crystal & functional & dens. [g cm⁻³] \\
\hline
amorphous Si-Al-Sc-O-N (cation ratio Si:Al:Sc = 78:16:6, N/(N+O) = 0.3) & an ML model of a learned potential & 2.66 \\
amorphous Sr52Si34Y14 oxide & an ML model of a learned potential & 4.00 \\
amorphous As41Si11Te48 & an ML model of a learned potential & 4.92 \\
amorphous SiMgO$_x$ (Si:Mg = 64:36) & an ML model of a learned potential & 2.45 \\
amorphous S oxynitride with 20% N & an ML model of a learned potential & 3.01 \\
amorphous SiTaSrO$_x$ (Si:Ta:Sr = 51:36:13) & an ML model of a learned potential & 4.45 \\
amorphous Si-Al-O-N (cation ratio Si:Al = 76:24, N/(N+O) = 0.17) & an ML model of a learned potential & 2.49 \\
amorphous gallium aluminum oxide (Al/(Ga+Al) = 0.27) & an ML model of a learned potential & 3.96 \\
amorphous As80Mg20 oxide & an ML model of a learned potential & 3.48 \\
amorphous Ge–Si–Te–Se (14 at.% Ge, 16 at.% Si, 48 at.% Te and 22 at.% Se) & an ML model of a learned potential & 4.43 \\
amorphous Ga65Ge7Se28 & an ML model of a learned potential & 4.75 \\
amorphous AlLaTaSiO$_x$ (Al:La:Ta:Si = 53:33:8:6) & an ML model of a learned potential & 4.73 \\
amorphous Si56Mg44 oxide & an ML model of a learned potential & 2.54 \\
amorphous Si-Al-O-N (cation ratio Si:Al = 83:17, N/(N+O) = 0.37) & an ML model of a learned potential & 2.66 \\
amorphous Ga-O-N (N/(N+O) = 0.36) & an ML model of a learned potential & 4.44 \\
amorphous Te–Se (19 at.% Te and 81 at.% Se) & an ML model of a learned potential & 4.50 \\